These calculated values have been blurred a little, so none is exact

According to approximate HSE06, the 1NN complex of a single Ca atom replacing Hf with Ba on the Hf sublattice in monoclinic HfO2 has a binding energy (positive if they attract) (Fermi level at the conduction band's bottom) of -0.37 eV.